Every entry in this file is a machine-learned estimate of what the listed functional would return, not a calculated or measured result. Some random noise has been added.

In the ML-HSE06 description of a single O atom replacing Si and the Ta_Si substitutional defect side by side in Si, the binding energy (cost of moving the two defects far apart, all species neutral) is 2.8 eV.
For a defect pair in SiGe, ordered as zinc blende (the real alloy is random) with a single W interstitial next to one Br atom in place of a host Si atom (remark: all defects neutral), we find the ML-HSE06 binding energy to be 1.4 eV.
The predicted neutral-state binding energy for a defect pair in SiGe (F-43m) with the B_i defect next to the Ni interstitial, using ML-HSE06, is 1.64 eV.
For the sequential binding energy (energy with which the preformed neutral cluster holds one further neutral interstitial) of Ge (Fd-3m) containing the Ti_i defect attached to a complex of one vacancy and four Bi on adjoining lattice sites, ML-HSE06 yields about 0.4 eV.
Based on ML-HSE06, the binding energy for a complex of the Cr interstitial and a single Fe interstitial at nearest-neighbour separation in Ge (remark: all defects neutral) is estimated at 1.89 eV.
Entry for the Zr_i defect held at a vacancy whose nearest neighbours include two P in silicon: ML-HSE06 trapping energy (energy released when the neutral cluster binds one more neutral interstitial) = 2.86 eV.
Note on an extra C atom between lattice sites and the Mg_Si substitutional defect on neighbouring sites in Si: pair binding energy (neutral charge states, negative if unbound) with ML-HSE06 is 2.5 eV.
Result for a substitutional Au atom and one Au atom in an interstitial position side by side in Si (Fd-3m), ML-HSE06 level, neutral binding energy (referenced to the two isolated neutral defects, positive if pairing is favoured): about 1.3 eV.
For reference, the ML-HSE06 association energy (energy released on pairing, with all species neutral) for the O interstitial and substitutional Fe on the Ge site on neighbouring sites in SiGe (F-43m) is 0.5 eV.
The binding energy of the added interstitial obtained with ML-HSE06 for an extra Cl atom between lattice sites bound to a monovacancy with two In substituted in its first shell in silicon (remark: all defects neutral) is 3.5 eV.
